Estimated by a model fitted to DFT

## cuprite Cu2O, W_Cu–v_O center
ML-estimated HSE06 results
remark: shallow levels aren't counted
(1+/0) thermodynamic transition level above the valence band edge: 1.3 eV

## ZnO, F_O–Zn_i center
estimated HSE06 results
remark: shallow levels aren't counted
(3+/1+) thermodynamic transition level above the valence band edge: 2.13 eV

## zinc-blende ZnS, rhenium incorporated on the zinc sublattice paired with potassium incorporated on the zinc sublattice
surrogate HSE06 results
binding energy (energy cost of separating the pair) for E_F at midgap: 0.6 eV

## rutile GeO2, Li_Ge–Si_Ge center
estimated HSE06 results
remark: shallow levels aren't counted
donor ionization energy (1+/0): 3.2 eV

## c-boron arsenide, germanium incorporated on the boron sublattice paired with copper incorporated on the boron sublattice
surrogate HSE06 results
binding energy (energy cost of separating the pair) for (Cu_B-Ge_B)^0 from Cu_B^1- + Ge_B^1+: 0.44 eV

## ZrHfO4 (No. 7), N_O–Y_Zr center, an ordered alloy
surrogate HSE06 results
binding energy (energy cost of separating the pair) for (N_O-Y_Zr)^0 from N_O^1+ + Y_Zr^1-: 0.23 eV

## rhombohedral TaLiO3 (No. 161), Ar_i migration, neutral
surrogate HSE06 results
migration barrier: 0.96 eV

## Si2N2O (No. 36), N_O–Ni_i center
ML-predicted HSE06 results
binding energy (energy cost of separating the pair) for (N_O-Ni_i)^3- from N_O^1- + Ni_i^2-: -0.63 eV

## alpha-quartz SiO2, Ag_Si–Li_i center
ML-HSE06 results
binding energy (energy cost of separating the pair) for neutral pair from neutral constituents: 7.61 eV

## AlAs, Ga_i migration, -1 charge state
ML-estimated r2SCAN results
migration barrier: 1.12 eV

## beta-SiC, Ru_C–S_Si center
surrogate HSE06 results
binding energy (energy cost of separating the pair) for (Ru_C-S_Si)^2+ from Ru_C^1+ + S_Si^1+: 1.5 eV

## baddeleyite (ZrO2), Ba_Zr–Si_Zr center
ML-estimated HSE06 results
binding energy (energy cost of separating the pair) for neutral pair from neutral constituents: 1.8 eV

## Si, Al_Si–v_Si center
ML-predicted HSE06 results
binding energy (energy cost of separating the pair) for E_F at the CBM: 0.67 eV

## rutile TiO2 (P42/mnm), P on O's site next to Sn on Ti's site
ML-predicted HSE06 results
remark: shallow levels aren't counted
(5+/1-) thermodynamic transition level above the valence band edge: 2.08 eV

## AlN, Mn_Al–Ti_Al center
surrogate HSE06 results
binding energy (energy cost of separating the pair) for (Mn_Al-Ti_Al)^1- from Mn_Al^1- + Ti_Al^0: 0.3 eV

## Ge, Sb on a lattice site adjacent to vanadium on a lattice site
ML-estimated HSE06 results
binding energy (energy cost of separating the pair) for E_F at the VBM: -0.1 eV